Estimates, from a fitted model

The ML-estimated refractive index of Mn0.02B0.98Br3 is of order 1.83.